Estimates, from a fitted model

# ML-estimated bulk modulus [GPa]
Co$_{0.85}$Ni$_{0.15}$Si, 200
B$_{2}$Ge$_{3}$S$_{9}$, 17.8
Nd3O8Re, 141
PAu$_{2}$, 101
RhAl$_{9}$Fe$_{2}$ [P6/mmm], 120
Mg$_{0.86}$Co$_{1.14}$P$_{2}$O$_{7}$ [C2/m], 96
CeYO3, 141
AsC$_{0.03}$Ti$_{0.97}$ [Fm$\bar{3}$m], 118